Properties predicted by machine learning for known or invented materials (not simulated directly).

[ML-r2SCAN+rVV10 with HSE06 band edges] LaS2 [P21/c], La vacancy, in the growth that favours it most (remark: further charges may be stable): defect formation energy at mid-gap = 1.60 eV
[an ML model of the study of a defect (r2SCAN, against HSE06's band edges)] YLa3O6 [R-3], aluminum interstitial (remark: further charges may be stable): E_f(defect) at EF = (EV + EC)/2 for the most favorable chemical potentials = -0.70 eV
[ML-r2SCAN with HSE06 band edges] Sm3YO6 [Ia-3], yttrium-on-samarium antisite defect, Δμ at the growth limit of lowest defect ΔHf (remark: further charges may be stable): defect formation energy at mid-gap = -0.10 eV
[ML-r2SCAN with HSE06 band edges] TiLaSbO6 [Pna2_1], chromium on the antimony site, Δμ at the growth limit of lowest defect ΔHf (remark: further charges may be stable): defect formation energy at mid-gap = 0.97 eV
[ML-r2SCAN+rVV10 with HSE06 band edges] SrTeSe2 [Pm], nitrogen on the selenium site, Δμ at the growth limit of lowest defect ΔHf (remark: further charges may be stable): defect formation energy at mid-gap = 3.40 eV
[ML-r2SCAN+rVV10 with HSE06 band edges] Sc3MnRb3S8 [R-3m], rubidium-on-manganese antisite defect, Δμ at the growth limit of lowest defect ΔHf (remark: further charges may be stable): defect formation energy at mid-gap = 3.66 eV
[ML-r2SCAN+rVV10 with HSE06 band edges] As2TeSe2 [R3m], tellurium-on-selenium antisite defect, Δμ at the growth limit of lowest defect ΔHf (remark: further charges may be stable): defect formation energy at mid-gap = 0.09 eV
[ML-r2SCAN with HSE06 band edges] PtCaCO5 [C2/c], cobalt on the platinum site, Δμ at the growth limit of lowest defect ΔHf (remark: further charges may be stable): defect formation energy at mid-gap = 0.59 eV
[ML-r2SCAN with HSE06 band edges] Al2Mo3O12 [Pbcn], F on O's site, in the growth that favours it most (remark: further charges may be stable): defect formation energy at mid-gap = 0.83 eV
[ML-r2SCAN with HSE06 band edges] InMg2CuS4 [I-42m], lanthanum on the indium site, Δμ at the growth limit of lowest defect ΔHf (remark: further charges may be stable): defect formation energy at mid-gap = 1.30 eV
[an ML model of the study of a defect (r2SCAN+rVV10, against HSE06's band edges)] Na3YBr6 [P21/c], interstitial H (remark: further charges may be stable): E_f(defect) at EF = (EV + EC)/2 for the most favorable chemical potentials = 2.15 eV
[ML-r2SCAN with HSE06 band edges] BiGd15O24 [R3], bismuth vacancy defect, Δμ at the growth limit of lowest defect ΔHf (remark: further charges may be stable): defect formation energy at mid-gap = -0.11 eV
[ML-r2SCAN with HSE06 band edges] ordered Mg0.8Zn0.2O [C2/m], boron interstitial, Δμ at the growth limit of lowest defect ΔHf (remark: further charges may be stable): defect formation energy at mid-gap = 4.88 eV
[ML-r2SCAN with HSE06 band edges] InGa7P8 [F-43m], Fe on Ga's site, in the growth that favours it most (remark: further charges may be stable): defect formation energy at mid-gap = 1.13 eV
[ML-r2SCAN with HSE06 band edges] ordered AgAlSe0.5S1.5 [C2], nitrogen on the sulfur site, Δμ at the growth limit of lowest defect ΔHf (remark: further charges may be stable): defect formation energy at mid-gap = 2.05 eV
[ML-r2SCAN with HSE06 band edges] Al2GeSe [I-42d], palladium on the selenium site, Δμ at the growth limit of lowest defect ΔHf (remark: further charges may be stable): defect formation energy at mid-gap = 2.13 eV